# Machine-learning estimates for materials that may not exist

formula, symmetry, theory, me* [m0]
rhombohedral Cd3SrBr8, R-3m, ML-r2SCAN+rVV10, 0.3
trigonal Pb2AtBr3, P3m1, ML-r2SCAN+rVV10, 0.4
trigonal ScBaHO2, P3_221, ML-r²SCAN, 1.9
cubic Ga6Al13Lu9O42, I23, ML-r²SCAN, 0.4
tetragonal K2RbCsSeBr2, I4mm, ML-r2SCAN+rVV10, 0.4
trigonal InGeAsO6, P-31c, ML-r2SCAN+rVV10, 0.26
Rb2PbTiSe4, C2/c, ML-r2SCAN+rVV10, 2.8
triclinic C6H11Sr2Cl5As2O3, P-1, ML-r2SCAN+rVV10, 5
trigonal Ca2SCl2, P-3m1, ML-r2SCAN+rVV10, 0.8
tetragonal La5CsS8, I-4, ML-r²SCAN, 1.0
NaGaO2, Pna21, ML-r²SCAN, 0.4
orthorhombic NaNH2SO3, Pbcm, ML-r²SCAN, 0.6